# Properties predicted by machine learning

KNiPS4 in P42/mnm by ML-r2SCAN+rVV10 -> predicted band-gap energy 1.34 eV
AuCaIr in P4/nmm, #129 by ML-r2SCAN meta-GGA -> predicted band-gap energy 0.00 eV
Ta3Ga7 in Pma2, #28 by ML-r2SCAN meta-GGA -> predicted band-gap energy 0.00 eV
Y8Sc18SnN27 in P-3m1, #164 by ML-r2SCAN meta-GGA -> predicted band-gap energy 0.00 eV
ZnNi16Rh in F222, #22 by ML-r2SCAN meta-GGA -> predicted band-gap energy 0.00 eV
Ti13Sn8N7 in R3m, #160 by ML-r2SCAN meta-GGA -> predicted band-gap energy 0.00 eV
Hf5Pd2Se11 in P-1 by ML-GGA-PBEsol -> predicted band-gap energy 0.00 eV
Ba3Sr5ScF11 in Cm by ML-r2SCAN meta-GGA -> predicted band-gap energy 0.08 eV
ScTa2O6 in P321 by ML-r2SCAN meta-GGA -> predicted band-gap energy 0.00 eV
ScCuSn2 in Cmcm, #63 by ML-r2SCAN meta-GGA -> predicted band-gap energy 0.00 eV
Ca2Bi2ZnTi3O12 in P-1, #2 by ML-r2SCAN meta-GGA -> predicted band-gap energy 2.94 eV
TlTiWO6 in C2 by ML-r2SCAN+U -> predicted band-gap energy 1.35 eV
Mn2RhGe in I-4m2, #119 by ML-r2SCAN meta-GGA -> predicted band-gap energy 0.00 eV
In4Se3 in Pnnm by ML-r2SCAN meta-GGA -> predicted band-gap energy 0.51 eV
LiTlOsCl6 in P312, #149 by ML-r2SCAN+rVV10 -> predicted band-gap energy 0.35 eV
Ti5In3NiSn2 in R-3m, #166 by ML-r2SCAN meta-GGA -> predicted band-gap energy 0.00 eV
CeMgSbN in P4/nmm, #129 by ML-r2SCAN meta-GGA -> predicted band-gap energy 0.30 eV
Fr4TcBiWO6 in Cmce, #64 by ML-r2SCAN+rVV10 -> predicted band-gap energy 0.92 eV
Sn5Ru in P4/mmm, #123 by ML-r2SCAN meta-GGA -> predicted band-gap energy 0.00 eV
Pt9Cr2Al in P4/mmm by ML-r2SCAN meta-GGA -> predicted band-gap energy 0.00 eV
silver bismuth telluride in P2/m, #10 by ML-r2SCAN meta-GGA -> predicted band-gap energy 0.38 eV
C12H13Tc5O2 in P-1, #2 by ML-r2SCAN+rVV10 -> predicted band-gap energy 1.60 eV
RbPaPuO6 in Imma, #74 by ML-r2SCAN meta-GGA -> predicted band-gap energy 0.72 eV
CaMgGaTaO6 in Pc by ML-r2SCAN meta-GGA -> predicted band-gap energy 4.73 eV